Estimates, from a fitted model

For each compound: ML-estimated enthalpy of formation [eV/atom]; ML-estimated mean atomic volume [Å³]; ML-estimated rigidity modulus [GPa]; ML-estimated thermal conductivity κ [W/(m K)]
VBr -0.9, 21.5, 15.7, 3.7
La3Fe5O12 -2.6, 12.91, 59, 4.3
TiGeO4 -2.6, 10.06, 97, 5.0
FeGdF5 -3.5, 13.42, 33.5, 1.7
SnCe -0.8, 30.5, 30.5, 5.2